Learned estimates of DFT results for real and hypothetical materials (not simulated directly):

At the ML-r2SCAN+rVV10 level, a hexagonal ZrB<sub>2</sub> (10-11)/rhombohedral GaF<sub>3</sub> (01-12) stack (remark: this method failed a lab check) shows a work of separation of 1.34 J/m².
At the ML-r2SCAN+rVV10 level, a cubic LaMg (110)/cubic SrTiO<sub>3</sub> (110) stack (remark: this method failed a lab check) shows a work of separation of 2.38 J/m².